ML-r2SCAN+U+rVV10 and HSE06 predicts that KTiSnCl6 (Fdd2, orthorhombic) has an electronic permittivity of 3.33.
ML-r2SCAN meta-GGA predicts that ruthenium disulfide (Fddd, orthorhombic) (remark: without LO-TO splitting) has a highest zone-center phonon of 448 cm-1.
ML-r2SCAN+rVV10 gives the GaCd2InSe4(100) surface (I-42m, tetragonal) a surface energy of 0.39 J/m2.
ML-r2SCAN with hybrid band edges, after melting in r2SCAN gives amorphous Cu0.8Ru0.2O1.2 on Si (remark: this method failed a lab check) an electron barrier of 0.41 eV.
ML-r2SCAN meta-GGA gives a neutral Mn monovacancy in MnZnGe (I4/mmm, tetragonal) (Mn-rich) a formation energy of 0.80 eV.
ML-r2SCAN with HSE06 band edges predicts that interstitial F in HgPbP14 (Pnma) (in the growth that favours it most) (remark: further charges may be stable) has a formation energy with Fermi level in mid gap of 1.00 eV.
ML-r2SCAN meta-GGA predicts that Y5CoAg4 (P4/mmm, tetragonal) has a plasma frequency of 4.05 eV.
ML-r2SCAN meta-GGA gives Yb2Th4H13 (Pmm2, orthorhombic) a formation energy of -0.61 eV/atom.
ML-r2SCAN+rVV10 with HSE06 band edges predicts that LaH2(111) on Sc4C3(110) (remark: this method failed a lab check) has an electron barrier of 0.64 eV.
ML-r2SCAN meta-GGA gives the YPdPtAg(112) surface (Pmmm, orthorhombic) a surface energy of 1.31 J/m2.
ML-r2SCAN+rVV10 with HSE06 band edges predicts that an Ag monovacancy in Ag3PSe4 (Pmn21, orthorhombic) (remark: further charges may be stable) has a transition level above valence band (0/-1) of 0.07 eV.
ML-r2SCAN meta-GGA predicts that crystalline Nb3Ni deposited on amorphous ZrO2 (remark: a learned potential made the glass) has a unrelaxed work of separation of 3.45 J/m².